Estimated by a model fitted to DFT

According to ML-r²SCAN+rVV10, tetragonal CoPt (001)/tetragonal Bi₂O₂Se (101) (remark: this method failed a lab check: work of separation) has a work of separation of 1.87 J/m².

According to ML-r²SCAN+rVV10, M-GdNbO₄ (010)/monoclinic TaON (111) has a work of separation of 1.08 J/m².

According to ML-r²SCAN+rVV10, cubic ZrB₁₂ (110)/cubic Ir (110) has a work of separation of 5.15 J/m².

According to ML-r²SCAN+rVV10, trigonal Ti₆O (101̄0)/cubic ScSe (100) has a work of separation of 1.91 J/m².

According to ML-r²SCAN+rVV10, monoclinic NiPS₃ (001)/trigonal GeO₂ (101̄0) has a work of separation of 0.32 J/m².

At the ML-r²SCAN+rVV10 level, Pnnm NiSb2(101) on Fm-3m TaN(100) shows a work of separation of 1.62 J/m².

According to ML-r²SCAN+rVV10, orthorhombic SiS₂ (010)/rhombohedral CaCN₂ (011̄2) has a work of separation of 0.24 J/m².

According to ML-r²SCAN+rVV10, face-centered cubic Au (110)/cubic Li₂Se (110) (remark: this method failed a lab check: work of separation) has a work of separation of 1.08 J/m².

According to ML-r²SCAN+rVV10, cubic LaSb (100)/orthorhombic FeSe₂ (001) (remark: this method failed a lab check: work of separation) has a work of separation of 1.11 J/m².

According to ML-r²SCAN+rVV10, cubic Ta₃Al₂C (110)/cubic GaAs (110) (remark: this method failed a lab check: work of separation) has a work of separation of 2.15 J/m².

At the ML-r²SCAN+rVV10 level, B2 TbZn (110)/hexagonal Pt₂Si₃ (0001) shows a work of separation of 2.92 J/m².

According to ML-r²SCAN+rVV10, cubic TiIr₃ (110)/cubic LaMg (111) has a work of separation of 4.06 J/m².

At the ML-r²SCAN+rVV10 level, tetragonal Hf₂Si (101)/face-centered cubic Rh (111) shows a work of separation of 4.99 J/m².

According to ML-r²SCAN+rVV10, orthorhombic YF₃ (101)/tetragonal Ga₂Te₅ (100) has a work of separation of 0.37 J/m².

According to ML-r²SCAN+rVV10, rhombohedral AgScO₂ (0001)/α-CaF₂ (111) has a work of separation of 0.42 J/m².

According to ML-r²SCAN+rVV10, Im-3m Mo(110) on Pbcn FeAl3Si2(100) has a work of separation of 3.81 J/m².

At the ML-r²SCAN+rVV10 level, P21/m MoTe2(001) on Fm-3m Cs2SnCl6(111) (remark: this method failed a lab check: work of separation) shows a work of separation of 0.25 J/m².

According to ML-r²SCAN+rVV10, Fm-3m Au(111) on Pnma PtSi(100) has a work of separation of 2.35 J/m².

At the ML-r²SCAN+rVV10 level, orthorhombic MoP₂ (010)/cubic ZrRu (100) shows a work of separation of 3.96 J/m².

At the ML-r²SCAN+rVV10 level, monoclinic Pt₃Si (101̄)/cubic SrF₂ (110) (remark: this method failed a lab check: work of separation) shows a work of separation of 1 J/m².

At the ML-r²SCAN+rVV10 level, monoclinic Ta₆S (101̄)/orthorhombic Si₂N₂O (100) (remark: this method failed a lab check: work of separation) shows a work of separation of 3.19 J/m².

At the ML-r²SCAN+rVV10 level, Fm-3m Cu(111) on P4/nmm LaOBr(001) (remark: this method failed a lab check: work of separation) shows a work of separation of 0.4 J/m².

At the ML-r²SCAN+rVV10 level, hexagonal Ti (101̄0)/full-Heusler Co₂FeGa (100) shows a work of separation of 4.82 J/m².

According to ML-r²SCAN+rVV10, orthorhombic InOF (011)/monoclinic InTaO₄ (111̄) has a work of separation of 1.58 J/m².

At the ML-r²SCAN+rVV10 level, body-centered cubic Nb (110)/rhombohedral BaSiF₆ (112̄0) (remark: this method failed a lab check: work of separation) shows a work of separation of 0.51 J/m².

According to ML-r²SCAN+rVV10, ReO3-type ScF₃ (110)/rhombohedral AlF₃ (101̄4) has a work of separation of 1.58 J/m².

According to ML-r²SCAN+rVV10, hexagonal Nb₅N₆ (0001)/hexagonal Zr₃Al₃C₅ (0001) has a work of separation of 2.43 J/m².

At the ML-r²SCAN+rVV10 level, tetragonal Nb₅Te₄ (110)/body-centered cubic Mo (110) shows a work of separation of 2.21 J/m².

At the ML-r²SCAN+rVV10 level, pyrochlore Bi₂Ir₂O₇ (111)/CaF2-type NiSi₂ (111) shows a work of separation of 3.33 J/m².

At the ML-r²SCAN+rVV10 level, AgMg(110) on MoSi2(101) (molybdenum disilicide structure) (remark: this method has passed no lab check, and failed one on pairs that react) shows a work of separation of 2.24 J/m².

At the ML-r²SCAN+rVV10 level, hexagonal close-packed Os (0001)/rhombohedral PtTe (0001) shows a work of separation of 1.87 J/m².

At the ML-r²SCAN+rVV10 level, body-centered cubic W (111)/cubic ZrMo₂ (100) shows a work of separation of 5.43 J/m².